Task: estimate the ML-RPBE result for the (010) ZnRh surface in Pnma.
Answer: ΔE<sub>ads</sub>(OH) at the RPBE level 0.18 eV

Task: estimate the ML-RPBE result for the (103) FeCo<sub>2</sub>BPd<sub>7</sub> surface in I4/mmm.
Answer: adsorption energy of atomic chlorine at the GGA-RPBE level -1.12 eV

Task: estimate the ML-r²SCAN result for the (0001) Ni<sub>8</sub>Te<sub>24</sub>Pd<sub>6</sub>Pt<sub>13</sub> surface in P-3m1.
Answer: adsorption energy E<sub>ads</sub> of F at the r2SCAN level 0.37 eV

Q: What does ML-r²SCAN give for the (001) K<sub>2</sub>NiSnO<sub>4</sub> surface in C2?
A: The *CH<sub>3</sub> adsorption energy ΔE from r2SCAN is 1.06 eV.

Task: estimate the ML-r²SCAN result for the (02-21) BaNi<sub>12</sub>Si<sub>6</sub> surface in R-3m.
Answer: *H<sub>2</sub>O adsorption energy ΔE from r2SCAN -0.82 eV

Task: estimate the ML-r²SCAN result for the (100) PdIn surface in C2/m.
Answer: adsorption energy E<sub>ads</sub> of S at the r2SCAN level -0.77 eV

Task: estimate the ML-RPBE result for the (131) surface of Pd6GaAl in Cmmm.
Answer: adsorption energy of atomic hydrogen at the GGA-RPBE level -0.37 eV

Task: estimate the ML-RPBE result for the (11-1) surface of Er4Be4CoO15 in C2/c.
Answer: adsorption energy of atomic chlorine at the GGA-RPBE level 0.02 eV